Estimates, from a fitted model

For each compound: ML-estimated electrical resistivity [μΩ cm]; ML-estimated Vickers hardness [GPa]; ML-estimated formation enthalpy [eV/atom]; ML-estimated Debye temperature [K]
S0.4Te3.6V3 (C2/m, monoclinic) | 560 2.93 -0.58 240
CaPdCd3 | 16.7 2.49 -0.44 210
Y3Ni10Ru3Au2 | 43.1 5.2 -0.29 330
Lu3Sn3Sb7 | 67 2.53 -0.56 200
Sc4Si3 | 102 7.4 -0.89 500
CeAl3Te (Cmcm, orthorhombic) | 77 3.68 -0.71 290
NdGaNi (P21/c) | 117 4.63 -0.59 240
Au5As3 | 66 1.94 0.05 160
BaLi2Mn2N2 | 491 4.34 -0.59 330
AlB2Pt2 | 46.6 11.9 -0.44 330
Sn7Ni3 | 17.6 3.68 -0.22 260
YP0.01As0.99 | 72 5.5 -1.68 350
NaCa3N | 33.9 1.73 -0.52 280
Mo4Gd2Ga3C3 | 85 5.00 -0.39 360
Co4Mo | 54 5.6 -0.02 460
Rh2GaC | 60 6.4 -0.31 360
Mn2Si | 128 11.1 -0.33 550
Nb7Ge8Ni4 (Pnma, orthorhombic) | 91 7.7 -0.52 410
CeSb2Pt2 | 93 3.94 -0.94 200
Y3Te7 | 33.2 1.88 -1.24 210
Hg5Eu (P6/mmm, hexagonal) | 56 0.94 -0.34 130
Na0.038K0.912Ni1.86Se2 | 298 1.52 -0.63 210
Hf4Al2SnN4 | 99 6.6 -1.35 390
YbCo2B2N | 60 11.2 -0.74 440
Tb2Ga3Ir | 77 5.5 -0.80 290
Ag9Mn2Sm | 32.3 2.43 -0.06 220
Ta0.5Mo0.5 | 7.1 4.24 -0.19 320
Ce0.9La0.1 | 107 0.345 -0.09 130
CeNi2P2 | 81 5.7 -1.05 380
Re5SiB2 | 69 17.1 -0.29 380
Sb5P3Se3 | 135 1.70 -0.12 200
LaAl0.55Si1.45 | 50 5.1 -0.71 370